R-3 CaSnO3(10-14) on P21/c TaON(11-1) was studied in ML-r2SCAN+rVV10 with HSE06 band edges, where its valence band offset ΔE$_v$ (positive if lower in the substrate) equals -1.57 eV.

Within ML-r2SCAN+rVV10 with HSE06 band edges, the cubic Na$_2$Se(110)/cubic GaAs(100) interface is found to have a valence band offset ΔE$_v$ (positive if lower in the substrate) of -1.57 eV.

Within ML-r2SCAN+rVV10 with HSE06 band edges, the tetragonal ZnP$_2$(001)/tetragonal GdVO$_4$(100) interface (remark: 4f levels left out) is found to have a valence band offset ΔE$_v$ (positive if lower in the substrate) of 3.26 eV.

Within ML-r2SCAN+rVV10 with HSE06 band edges, the zinc-blende ZnTe(110)/cubic Rb₂PtCl₆(100) heterojunction, fit 4 is found to have a valence band offset ΔE$_v$ (positive if lower in the substrate) of 1.80 eV.

Within ML-r2SCAN+rVV10 with HSE06 band edges, the cubic NaBr(100)/cubic BP(100) interface is found to have a valence band offset ΔE$_v$ (positive if lower in the substrate) of -1.18 eV.

Within ML-r2SCAN+rVV10 with HSE06 band edges, the orthorhombic BaZnOS(010)/trigonal SiO$_2$(10$\bar{1}$0) interface is found to have a valence band offset ΔE$_v$ (positive if lower in the substrate) of 2.70 eV.

Cmcm NaAlF4(010) on F-43m YNiSb(110) was studied in ML-r2SCAN+rVV10 with HSE06 band edges, where its valence band offset ΔE$_v$ (positive if lower in the substrate) equals -7.13 eV.

the tetragonal Cu$_2$CdGeTe$_4$(001)/6H SiC(10$\bar{1}$0) interface, lattice match 3 was studied in ML-r2SCAN+rVV10 with HSE06 band edges, where its valence band offset ΔE$_v$ (positive if lower in the substrate) equals 1.40 eV.

Within ML-r2SCAN+rVV10 with HSE06 band edges, the cubic NaCl(100)/orthorhombic BeO$_2$H$_2$(001) interface is found to have a valence band offset ΔE$_v$ (positive if lower in the substrate) of 0.66 eV.

Within ML-r2SCAN+rVV10 with HSE06 band edges, the trigonal MgI$_2$(0001)/cubic BeSe(110) interface is found to have a valence band offset ΔE$_v$ (positive if lower in the substrate) of -0.36 eV.

the cubic BaF$_2$(111)/hexagonal AlN(10$\bar{1}$0) interface was studied in ML-r2SCAN+rVV10 with HSE06 band edges, where its valence band offset ΔE$_v$ (positive if lower in the substrate) equals -3.95 eV.

Within ML-r2SCAN+rVV10 with HSE06 band edges, the tetragonal CaZnF$_4$(001)/monoclinic HfSe$_3$(001) interface is found to have a valence band offset ΔE$_v$ (positive if lower in the substrate) of -4.52 eV.